Task: estimate the ML-r2SCAN meta-GGA result for BaCa23Zr4O32 (space group Cmmm).
Answer: high-frequency dielectric constant ε∞ 3.5

Task: estimate the ML-r²SCANh result for rhombohedral Mg₃N₆SeSi₃Zn (space group R3).
Answer: high-frequency dielectric constant ε∞ 4.2

Q: What does ML-r2SCAN meta-GGA give for PbF2 (space group Fm-3m)?
A: The high-frequency dielectric constant ε∞ is 3.2.

Task: estimate the ML-HSE06 hybrid DFT result for orthorhombic CuO₅Ti₂ (space group Cmcm).
Answer: high-frequency dielectric constant ε∞ 4.7

Task: estimate the ML-r2SCAN meta-GGA result for Li7Y2PBrN5 (space group P-1).
Answer: r2SCAN electronic dielectric constant 5.1

Task: estimate the ML-r2SCAN meta-GGA result for rhombohedral AlSbTe₃ (space group R-3).
Answer: high-frequency dielectric constant ε∞ 14

Task: estimate the ML-HSE06 hybrid DFT result for tetragonal BeHI (space group P4/nmm).
Answer: high-frequency dielectric constant ε∞ 3.9

Task: estimate the ML-r2SCAN meta-GGA result for tetragonal C₄Cs₂N₄Pt (space group I4/mcm).
Answer: r2SCAN electronic dielectric constant 2.8

Q: What does ML-r2SCAN meta-GGA give for monoclinic Ag₃BiTe₄ (space group P2₁/c)?
A: The r2SCAN electronic dielectric constant is 19.

Q: What does ML-r2SCAN meta-GGA give for orthorhombic P₄Sr₃Y₂ (space group Cmcm)?
A: The high-frequency dielectric constant ε∞ is 8.

Task: estimate the ML-HSE06 hybrid DFT result for cubic BaBiF₆ (space group Ia-3).
Answer: high-frequency dielectric constant ε∞ 2.5

Q: What does ML-HSE06 hybrid DFT give for triclinic As₆O₂₄V₄Zn₃ (space group P-1)?
A: The high-frequency dielectric constant ε∞ is 3.7.